Approximate values: calculated results with some random noise added.

We report the approximate r²SCAN rigid work of separation for largely disordered Cd3Al on amorphous Al2O3 with 7 O/nm² between them (remark: a learned potential made the glass) as 3.8 J m⁻².
Estimated rigid work of separation for a Mo3Pd gate electrode on HfO2 (remark: a learned potential made the glass) (approximate r²SCAN): about 2.26 J m⁻².
Note that the approximate r²SCAN rigid work of separation for a Ga3Nb gate electrode on SiO2 (remark: a learned potential made the glass) is 0.01 J m⁻².
Using approximate r²SCAN, we find that the rigid work of separation for an Ag3Mo gate electrode on ZrO2 (remark: a learned potential made the glass) is 1.01 J m⁻².
Result for largely disordered LuNi on amorphous Al2O3 (remark: a learned potential made the glass), approximate r²SCAN level, rigid work of separation: 4.23 J m⁻².
In this work, the unrelaxed W_sep for monolayer MoSSe (S side down) supported on Sn(100) at the approximate r²SCAN+rVV10 level is about 0.5 J m⁻².
Evaluating the unrelaxed W_sep for monolayer GaTe supported on Sc(10-10) (remark: the sheet didn't stay whole) with approximate r²SCAN+rVV10 gives 4.7 J m⁻².
The approximate r²SCAN+rVV10 value of the unrelaxed W_sep for monolayer α-In2Se3 (tetrahedral In down) on Au(100) is about 0.0 J m⁻².
Property: rigid work of separation; system: crystalline TaZrN2 on amorphous Al2O3 with 4.5 O/nm² between them (remark: a learned potential made the glass); approximate r²SCAN value: about 3.96 J m⁻².
For the rigid work of separation of a crystalline Nb3TiN4 gate electrode on ZrO2, with 7 O/nm² at the interface (remark: a learned potential made the glass), approximate r²SCAN yields about 4.4 J m⁻².
Question: For monolayer GaS supported on Ru(0001), what is the unrelaxed W_sep in approximate r²SCAN+rVV10? Answer: 0.7 J m⁻².
For the unrelaxed W_sep of monolayer ZrS2 supported on TaSe2, approximate r²SCAN+rVV10 yields about 0.41 J m⁻².
System: a crystalline ReZr gate electrode on Al2O3, with 2 O/nm² at the interface (remark: a learned potential made the glass); functional: approximate r²SCAN; rigid work of separation: about 3.33 J m⁻².
The approximate r²SCAN prediction for the rigid work of separation of a crystalline Zr3Tl gate electrode on HfO2, with 2 O/nm² at the interface (remark: a learned potential made the glass) is about 3.72 J m⁻².
Based on approximate r²SCAN, the rigid work of separation for a Ta3Al gate electrode on SiO2 (remark: a learned potential made the glass) is estimated at 2.05 J m⁻².
Approximate r²SCAN+rVV10 unrelaxed W_sep for monolayer h-BN supported on Cu3Au(111): 0.1 J m⁻².
